Neural-network predictions for known or invented materials (not calculations)

[ML-r2SCAN+U+rVV10] RbBaBrCl2 (R-3m, No. 166): hole mass = 5 m_e
[ML-r2SCAN+rVV10] CaScAgTe3 (P21): hole mass = 0.4 m_e
[ML-r2SCAN] InNp5Se8 (Cm, No. 8): hole mass = 2.5 m_e
[ML-r2SCAN] Zr3Ge8CN16 (P4/mbm, No. 127): hole mass = 1.7 m_e